Machine-learning estimates, not calculations

We ran estimated HSE on O-vacancy-assisted migration of O-site As in monoclinic HfO2 [P21/c] (singly negative) and found that its migration barrier is 3.35 eV.
We ran surrogate r²SCAN on H_{i} migration in bulk 2H-MoS2 [P63/mmc] (singly positive) and found that its migration barrier is 0.54 eV.